ML-r²SCAN+U predicts that Fe1 O3 Sb1 (space group Ibca) has a mean electron mass of 9.2 m_e. ML-r2SCAN gives Cs3 Cu5 Gd2 Hf2 O11 (space group C2/m) a mean electron mass of 1.11 m_e. ML-r²SCAN+U predicts that O6 Ti1 Y3 (space group Cmc2₁) has a mean electron mass of 3.7 m_e. ML-r²SCAN+U gives F5 Li1 Mn1 Na4 O1 (space group R3m) a mean electron mass of 0.56 m_e. ML-r²SCAN+rVV10 gives Ra1 Se5 Sr4 (space group C2/m) a mean electron mass of 0.41 m_e. ML-r²SCAN+rVV10 predicts that C₁₀H₁₉In₂O₅P (space group P1̄) has a mean electron mass of 1.99 m_e. ML-r2SCAN predicts that Bi2 O2 Sr5 (space group Ima2) has a mean electron mass of 0.205 m_e. ML-r2SCAN predicts that P2 Se6 Sn2 (space group Pc) has a mean electron mass of 0.69 m_e. ML-r²SCAN+U predicts that Co2 Ga1 Mg1 O7 Sn1 (space group P4₁22) has a mean electron mass of 1.39 m_e. ML-r²SCAN+rVV10, without spin-orbit coupling, over all directions predicts that Ca1 Se2 Sr1 (space group P4/nmm) has a mean electron mass of 0.41 m_e. ML-HSE06 with spin-orbit coupling where it matters, over all directions gives Cl1 F1 Ge2 O1 (space group R3m) a mean electron mass of 0.66 m_e. ML-r²SCAN+U predicts that Al1 Cu4 Mo1 O6 (space group C2) has a mean electron mass of 3.3 m_e. ML-r2SCAN predicts that As1 Au1 O4 Pb1 (space group P2/c) has a mean electron mass of 0.59 m_e. ML-r²SCAN+rVV10 predicts that C14H11N2LaO11 (space group P-1) has a mean electron mass of 7.1 m_e. ML-r2SCAN predicts that O3 Pb1 Ti1 (space group P2₁/c) has a mean electron mass of 1.83 m_e. ML-r²SCAN+U+rVV10 predicts that Cl6 Mg2 Ru1 (space group C2/m) has a mean electron mass of 3.8 m_e. ML-r²SCAN+rVV10 gives As1 Ca3 P1 (space group C2/c) a mean electron mass of 0.56 m_e. ML-r²SCAN+rVV10 predicts that Cl2 F2 Rb1 Tl1 (space group Aea2) has a mean electron mass of 0.66 m_e. ML-r2SCAN predicts that Pr7GaNb8O32 (space group C2) has a mean electron mass of 4.3 m_e. ML-r²SCAN+rVV10 predicts that C8H15NO6 (space group P21) has a mean electron mass of 8.7 m_e. ML-r2SCAN gives Zr2Pt2GaBi (space group I-42d) a mean electron mass of 0.89 m_e. ML-r²SCAN+rVV10 predicts that K2ScSbSe4 (space group R-3m) has a mean electron mass of 0.56 m_e. ML-r²SCAN+U predicts that F7 Ga1 Sn1 (space group R3̄) has a mean electron mass of 0.57 m_e. ML-r²SCAN+U predicts that Bi1 Cs2 Np2 O13 W1 (space group P2₁) has a mean electron mass of 21.1 m_e.